| Crystal | Space group | System | Theory | Remark | Result |
|---|---|---|---|---|---|
| AgBa3TaO6 | R-3c, no. 167 | at T = 300 K | ML-r²SCAN | - | monoisotopic lattice thermal conductivity 1.61 W/m·K |
| Zr8Ni3H24Ru | P-31m, no. 162 | - | ML-r²SCAN | without LO-TO splitting | highest phonon wavenumber at q = 0 (without LO–TO splitting) 1592 cm-1 |
| amorphous HfO2-Al2O3-SiO2-MgO (26.9 mol% SiO2, 21.1 mol% MgO and 17 mol% Al2O3, balance HfO2) | - | - | ML-r²SCAN | a learned potential made the glass | static relative permittivity 10.5 |
| TiAs2 | Pnma, no. 62 | - | ML-r²SCAN | - | bulk resistivity at room temperature 58 μΩ-cm |
| Mn2PSe | R3m, no. 160 | - | ML-r²SCAN | - | predicted band gap Eg 0.00 eV |
| amorphous Si0.59C0.16N0.25 (mass density 2.445 g cm⁻³) | - | - | ML-r²SCAN+rVV10 | a learned potential made the glass | E 163 GPa |
| BaSr3Mg2Si3S12 | P21/m, no. 11 | - | ML-r²SCAN+rVV10 | - | rigidity modulus 25.3 GPa |
| Ta4CoH3 | P63/mmc, no. 194 | point defect V_H^{0}, hydrogen-rich environment | ML-r²SCAN | - | formation energy E_f 1.10 eV |
| Sr2Ca12Si7 | P-3 | - | ML-r²SCAN | - | rigidity modulus 27.0 GPa |
| (100) Sr2Si2S2Br2O3 surface | P21, no. 4 | - | ML-r²SCAN | - | surface formation energy 0.28 J/m² |
| In0.125Al0.625Ga0.25N/GaN heterojunction on Mg0.1875Zn0.8125O(0001) | - | - | ML-HSE06+SOC | this method failed a lab check | valence band discontinuity ΔEv (positive if higher in In0.125Al0.625Ga0.25N) -0.30 eV |
| (0001) Th2CeO6 surface | P-3m1, no. 164 | - | ML-r²SCAN | - | ionization energy 6.19 eV |